Estimates, from a fitted model

Columns: ML-estimated fundamental band gap [electron volts]; ML-estimated Debye temperature θ_D [K]; ML-estimated relative permittivity
RuCrAsO6 | 1.28 600 15
FeAl4Se7 | 2.28 253 9
Ni0.4Cu0.6Co2O4 (No. 227) | 0.95 447 11
Li2Cu3(SO3)4 | 2.99 337 5.9
In0.4Al0.6As (No. 216) | 1.77 312 12
KIn2Ga4Ge2Sb9 | 0.46 218 18
CaBa2O4 | 3.27 321 18
K5SiSb2.4P0.6 | 1.22 178 11
CaDy6Ga2B2O16 | 5.52 446 15
Co0.09Sn0.91O2 | 3.54 533 13
RbTe2O6 | 1.37 341 18
Sr6SnS8 | 2.92 288 11
Na0.02Ag1.98MoO4 | 3.37 191 9
Dy(AgSe)3 | 1.08 183 16
WMn2P12 | 0.18 659 23
RbGaTe2 | 1.70 146 9
Li0.02In2.4Ag0.38Cd0.2S4 | 1.92 240 14
Zn0.69Mn0.31Ga2Se4 | 2.41 248 10
CoPSe3 | 1.41 197 11
GdNa(CrO4)2 | 2.58 351 9
BaTeMo2S9 | 1.60 209 13
KBi2Br7 | 2.69 111 15
BiOCl0.69Br0.31 | 3.00 189 45
Cs2NaGdI6 (No. 14) | 3.37 113 7.1
Eu0.2Ba0.8Mn2P2 | 0.65 313 21
CuDy2O4 | 1.60 382 16
K2BaCd2S4 | 3.01 219 10
Co0.7Cu0.3Bi2O4 | 1.88 251 24
Ge3MoO6 | 2.95 306 12
Tl4CdF6 | 3.90 154 19
KInPbSe4 | 1.59 142 13
SrPd(IO3)4 | 1.91 229 8